Estimates for ideal, clean interfaces

Compound & Method & Remark & Work of separation [J/m²] \\
\hline
Ta (110)/NdHg (111) junction & ML-predicted r²SCAN+rVV10 & - & 2.75 \\
MoSi2 (110)/NaMgF3 (010) junction & ML-predicted r²SCAN+rVV10 & this method failed a lab check: work of separation & 0.67 \\